Approximate values from a learned model (not simulated directly)

ML-r2SCAN+rVV10 gives the BiNaRb$_{2}$Br$_{6}$ (1 0 0) surface (Fm$\bar{3}$m) a surface energy γ of 0.23 J/m^2.
ML-r2SCAN gives the TaTiSb (0 1 0) surface (Pnma) a surface energy γ of 1.42 J/m^2.
ML-r2SCAN gives the (110) surface of LaPd2Sn (Fm-3m) a surface energy γ of 0.75 J/m^2.
ML-RPBE predicts that the Te$_{4}$Pd$_{3}$Au$_{3}$S$_{4}$ (0 0 1) surface (P4/mmm) has a surface energy γ of 0.07 J/m^2.
ML-r2SCAN predicts that the Cu$_{4}$Y$_{3}$Sr$_{2}$ (0 1 0) surface (P2$_{1}$/c) has a surface energy γ of 0.82 J/m^2.
ML-r2SCAN predicts that the Ga$_{12}$Y$_{17}$ (1 0 0) surface (I$\bar{4}$3m) has a surface energy γ of 1.25 J/m^2.
ML-r2SCAN+U gives the (10-10) surface of MgScTlO4 (P63) a surface energy γ of 1.01 J/m^2.
ML-r2SCAN predicts that the Ga$_{2}$Ru$_{2}$MnGe (1 0 3) surface (P4mm) has a surface energy γ of 1.40 J/m^2.
ML-r2SCAN predicts that the dicalcium germanide (10$\bar{1}$0) surface (P$\bar{6}$2m) has a surface energy γ of 0.78 J/m^2.
ML-r2SCAN predicts that the (201) surface of Sc7Ga3N2 (Cmmm) has a surface energy γ of 1.45 J/m^2.
ML-r2SCAN gives the Ga$_{4}$La$_{5}$ (0001) surface (P6$_{3}$/mcm) a surface energy γ of 0.86 J/m^2.
ML-r2SCAN gives the Zr$_{2}$RaO$_{2}$ (0 0 1) surface (I4/mmm) a surface energy γ of 0.59 J/m^2.
ML-r2SCAN predicts that the (111) surface of SnMnIr2 (P4/mmm) has a surface energy γ of 1.55 J/m^2.
ML-r2SCAN+rVV10 predicts that the Al$_{10}$CdO$_{16}$ (0001) surface (R3m) has a surface energy γ of 1.42 J/m^2.
ML-r2SCAN+rVV10 predicts that the Ga$_{4}$BiTe$_{3}$ (1 0 1) surface (I4/mmm) has a surface energy γ of 0.46 J/m^2.
ML-r2SCAN predicts that the (001) surface of Rb2TlInO4 (P2/m) has a surface energy γ of 0.57 J/m^2.